{"formula": "Na2FeSe2 (sodium iron selenide)", "sg": "Ibam, No. 72", "case": "H interstitial (H_{i})", "xc": "an ML model of the study of a defect (r²SCAN+rVV10, against HSE06's band edges)", "remark": "further charges may be stable", "ΔEf of the defect at midgap under optimal growth conditions for its formation [eV]": 1.64}
{"formula": "scandium(III) sulfide", "sg": "Fddd, No. 70", "case": "Sn atom occupying a S lattice site (Sn_{S}), under the most favorable growth conditions for the defect", "xc": "ML-r²SCAN with HSE06 band edges", "remark": "further charges may be stable", "defect formation energy with EF halfway between the VBM and CBM [eV]": 1.67}
{"formula": "Cu2ZnGeTe3S", "sg": "Cm, No. 8", "case": "H interstitial (H_{i})", "xc": "an ML model of the study of a defect (r²SCAN+rVV10, against HSE06's band edges)", "remark": "further charges may be stable", "ΔEf of the defect at midgap under optimal growth conditions for its formation [eV]": 1.68}
{"formula": "Mg2AuTaO6", "sg": "P21/m", "case": "Zn on Mg's site, in the growth that favours it most", "xc": "ML-r²SCAN with HSE06 band edges", "remark": "further charges may be stable", "defect formation energy with EF halfway between the VBM and CBM [eV]": 0.28}
{"formula": "GeSeS", "sg": "P21/c", "case": "In on Ge's site, in the growth that favours it most", "xc": "ML-r²SCAN+rVV10 with HSE06 band edges", "remark": "further charges may be stable", "defect formation energy with EF halfway between the VBM and CBM [eV]": 0.84}
{"formula": "NaSiBO4", "sg": "I-4", "case": "interstitial Ni, in the growth that favours it most", "xc": "ML-r²SCAN+rVV10 with HSE06 band edges", "remark": "further charges may be stable", "defect formation energy with EF halfway between the VBM and CBM [eV]": 3.17}
{"formula": "β-thallium tellurite", "case": "F atom occupying an O lattice site (F_{O}), under the most favorable growth conditions for the defect", "xc": "ML-r²SCAN+rVV10 with HSE06 band edges", "remark": "further charges may be stable", "defect formation energy with EF halfway between the VBM and CBM [eV]": 0.26}
{"formula": "MgSiAsP", "sg": "I2_12_12_1, No. 24", "case": "H interstitial (H_{i})", "xc": "an ML model of the study of a defect (r²SCAN, against HSE06's band edges)", "remark": "further charges may be stable", "ΔEf of the defect at midgap under optimal growth conditions for its formation [eV]": 1.40}
{"formula": "BaSi7N10", "sg": "Pc, No. 7", "case": "H interstitial (H_{i}), under the most favorable growth conditions for the defect", "xc": "ML-r²SCAN with HSE06 band edges", "remark": "further charges may be stable", "defect formation energy with EF halfway between the VBM and CBM [eV]": 1.37}
{"formula": "arsenic trisulfide", "sg": "P2_1/c, No. 14", "case": "Si atom occupying an As lattice site (Si_{As}), under the most favorable growth conditions for the defect", "xc": "ML-r²SCAN+rVV10 with HSE06 band edges", "remark": "further charges may be stable", "defect formation energy with EF halfway between the VBM and CBM [eV]": 1.60}
{"formula": "BeSe", "sg": "F-43m", "case": "Si on Se's site, in the growth that favours it most", "xc": "ML-r²SCAN with HSE06 band edges", "remark": "further charges may be stable", "defect formation energy with EF halfway between the VBM and CBM [eV]": 3.32}
{"formula": "palladium diphosphide", "sg": "C2/c, No. 15", "case": "Ge atom occupying a P lattice site (Ge_{P}), under the most favorable growth conditions for the defect", "xc": "ML-r²SCAN with HSE06 band edges", "remark": "further charges may be stable", "defect formation energy with EF halfway between the VBM and CBM [eV]": 0.71}
{"formula": "monoclinic zinc diarsenide", "case": "H interstitial (H_{i}), under the most favorable growth conditions for the defect", "xc": "ML-r²SCAN with HSE06 band edges", "remark": "further charges may be stable", "defect formation energy with EF halfway between the VBM and CBM [eV]": 1.72}
{"formula": "InGaS3 (indium gallium sulfide)", "sg": "Cmc2_1, No. 36", "case": "Ga monovacancy (V_{Ga}), under the most favorable growth conditions for the defect", "xc": "ML-r²SCAN+rVV10 with HSE06 band edges", "remark": "further charges may be stable", "defect formation energy with EF halfway between the VBM and CBM [eV]": 2.09}
{"formula": "CaZnAlSbO6", "sg": "P42/n", "case": "O vacancy, in the growth that favours it most", "xc": "ML-r²SCAN with HSE06 band edges", "remark": "further charges may be stable", "defect formation energy with EF halfway between the VBM and CBM [eV]": 1.45}
{"formula": "AgPS2", "sg": "C2/c, No. 15", "case": "H interstitial (H_{i}), under the most favorable growth conditions for the defect", "xc": "ML-r²SCAN with HSE06 band edges", "remark": "further charges may be stable", "defect formation energy with EF halfway between the VBM and CBM [eV]": 1.46}
{"formula": "HgZn2Se2S", "sg": "Cmc2_1, No. 36", "case": "As atom occupying a Zn lattice site (As_{Zn}), under the most favorable growth conditions for the defect", "xc": "ML-r²SCAN with HSE06 band edges", "remark": "further charges may be stable", "defect formation energy with EF halfway between the VBM and CBM [eV]": 0.96}
{"formula": "scandium phosphate", "sg": "I4_1/amd, No. 141", "case": "Bi interstitial (Bi_{i})", "xc": "an ML model of the study of a defect (r²SCAN, against HSE06's band edges)", "remark": "further charges may be stable", "ΔEf of the defect at midgap under optimal growth conditions for its formation [eV]": 6.66}
{"formula": "HgBeS2", "sg": "Pmn21", "case": "Be on S's site, in the growth that favours it most", "xc": "ML-r²SCAN+rVV10 with HSE06 band edges", "remark": "further charges may be stable", "defect formation energy with EF halfway between the VBM and CBM [eV]": 2.34}
{"formula": "Al4TiO8", "sg": "C2/m", "case": "N on O's site, in the growth that favours it most", "xc": "ML-r²SCAN with HSE06 band edges", "remark": "further charges may be stable", "defect formation energy with EF halfway between the VBM and CBM [eV]": 2.45}
{"formula": "Rb2NiP2", "sg": "Cmcm", "case": "Co on Ni's site, in the growth that favours it most", "xc": "ML-r²SCAN+rVV10 with HSE06 band edges", "remark": "further charges may be stable", "defect formation energy with EF halfway between the VBM and CBM [eV]": 0.69}
{"formula": "Cs5BiMo4O16 (cesium bismuth molybdenum oxide)", "sg": "C2/c, No. 15", "case": "antisite Bi on the Cs sublattice (Bi_{Cs}), under the most favorable growth conditions for the defect", "xc": "ML-r²SCAN with HSE06 band edges", "remark": "further charges may be stable", "defect formation energy with EF halfway between the VBM and CBM [eV]": -0.10}
{"formula": "Hg2NbVO6 (mercury niobium vanadium oxide)", "sg": "P1, No. 1", "case": "Hg interstitial (Hg_{i}), under the most favorable growth conditions for the defect", "xc": "ML-r²SCAN with HSE06 band edges", "remark": "further charges may be stable", "defect formation energy with EF halfway between the VBM and CBM [eV]": 1.35}